Machine-learning estimates (not calculations):

Compound & Method & Remark & Result \\
\hline
InP0.875Sb0.125/GaAs0.5625Sb0.4375 heterojunction on Si(110) & ML-HSE06 + SOC & this method failed a lab check & barrier height for electrons going from InP0.875Sb0.125 to GaAs0.5625Sb0.4375 0.4 eV \\
In0.375Ga0.625As0.125Sb0.875/AlAs0.125Sb0.875 heterojunction on GaSb(110) & ML-HSE06 + SOC & this method failed a lab check & barrier height for electrons going from In0.375Ga0.625As0.125Sb0.875 to AlAs0.125Sb0.875 0.6 eV \\
In0.4375Ga0.5625As0.375Sb0.625/In0.6875Al0.25Ga0.0625As heterojunction on InP(110) & ML-HSE06 + SOC & this method failed a lab check & barrier height for electrons going from In0.4375Ga0.5625As0.375Sb0.625 to In0.6875Al0.25Ga0.0625As -0.2 eV \\
Si0.8125Ge0.1875/In0.375Ga0.625P on Si0.5Ge0.5(001) & ML-HSE06 + SOC & this method failed a lab check & barrier height for electrons going from Si0.8125Ge0.1875 to In0.375Ga0.625P 0.6 eV \\
Ge/MgS0.4375Te0.5625 heterojunction on Zn0.03Cd0.97S(110) & ML-HSE06 + SOC & this method failed a lab check & barrier height for electrons going from Ge to MgS0.4375Te0.5625 1.0 eV \\
Si0.125Ge0.875/Si0.5Ge0.5 heterojunction on Ge(001) & ML-HSE06 + SOC & this method failed a lab check & barrier height for electrons going from Si0.125Ge0.875 to Si0.5Ge0.5 -0.4 eV \\
Al0.1875Ga0.8125As/In0.8125Al0.1875As0.6875Sb0.3125 heterojunction on In0.75Al0.25P(001) & ML-HSE06 + SOC & this method failed a lab check & barrier height for electrons going from Al0.1875Ga0.8125As to In0.8125Al0.1875As0.6875Sb0.3125 -0.2 eV \\
In0.625Al0.375As0.9375Sb0.0625/AlAs heterojunction on InAs0.125P0.875(001) & ML-HSE06 + SOC & this method failed a lab check & barrier height for electrons going from In0.625Al0.375As0.9375Sb0.0625 to AlAs 0.3 eV \\
In0.625Al0.0625Ga0.3125As/In0.6875Al0.3125As0.75P0.25 heterojunction on In0.25Ga0.75As(001) & ML-HSE06 + SOC & this method failed a lab check & barrier height for electrons going from In0.625Al0.0625Ga0.3125As to In0.6875Al0.3125As0.75P0.25 0.4 eV \\
Mg0.1875Zn0.8125O/Al0.875Ga0.125N heterojunction on AlN(0001) & ML-HSE06 + SOC & this method failed a lab check & barrier height for electrons going from Mg0.1875Zn0.8125O to Al0.875Ga0.125N 1.4 eV \\
Al0.8125Ga0.1875As/Al0.4375Ga0.5625As heterojunction on In0.1875Al0.8125As(001) & ML-HSE06 + SOC & this method failed a lab check & barrier height for electrons going from Al0.8125Ga0.1875As to Al0.4375Ga0.5625As 0.1 eV \\
GaAs0.9375P0.0625/In0.875Ga0.125P heterojunction on InP(110) & ML-HSE06 + SOC & this method failed a lab check & barrier height for electrons going from GaAs0.9375P0.0625 to In0.875Ga0.125P 0.2 eV \\
In0.5Ga0.5As/In0.4375Al0.5625As on GaAs(001) & ML-HSE06 + SOC & this method failed a lab check & barrier height for electrons going from In0.5Ga0.5As to In0.4375Al0.5625As 0.6 eV \\
Cd0.5625Mg0.4375Se0.6875Te0.3125/In0.75Al0.25As0.75Sb0.25 heterojunction on In0.4375Ga0.5625As(001) & ML-HSE06 + SOC & this method failed a lab check & barrier height for electrons going from Cd0.5625Mg0.4375Se0.6875Te0.3125 to In0.75Al0.25As0.75Sb0.25 -0.2 eV \\
In0.125Ga0.875As0.1875Sb0.8125/AlAs0.5Sb0.5 heterojunction on Al0.0625Ga0.9375Sb(001) & ML-HSE06 + SOC & this method failed a lab check & barrier height for electrons going from In0.125Ga0.875As0.1875Sb0.8125 to AlAs0.5Sb0.5 0.4 eV \\
In0.5625Ga0.4375P/Al0.5625Ga0.4375As heterojunction on GaAs(001) & ML-HSE06 + SOC & this method failed a lab check & barrier height for electrons going from In0.5625Ga0.4375P to Al0.5625Ga0.4375As 0.2 eV \\